Estimated by a model fitted to DFT

monoclinic HfO2, interstitial Be atom and a single Ba atom replacing Hf side by side | ML-HSE06 | binding energy in the neutral charge state 6.93 eV
θ-Al2O3, one Mn atom in an interstitial position in the first coordination shell of the W_Al substitutional defect | surrogate HSE06 | reaction energy gain for W_Al(-1) + Mn_i(-1) → W_Al–Mn_i(-2) 1.38 eV